# Values estimated by a neural network

With ML-DFT-r2SCAN, we obtain for TiAl12 (Im-3) an estimated band gap of 0.0 eV.
Calculations on hexagonal BN(0001) with a TiSi2(010) [Fddd] overlayer with ML-r²SCAN+rVV10 with HSE06 band edges (remark: this method failed a lab check) yield an electron barrier of 2.8 eV.
With ML-DFT-r2SCAN, we obtain for a neutral Rh vacancy in RhIn3 (P63/mmc) (Rh-rich) a formation energy of 1.4 eV.
Calculations on Ti0.54Mg0.46O1.54 glass with ML-r²SCAN with HSE06's shift (remark: a learned potential made the glass; this method failed a lab check) yield an estimated Tauc gap of 4.3 eV.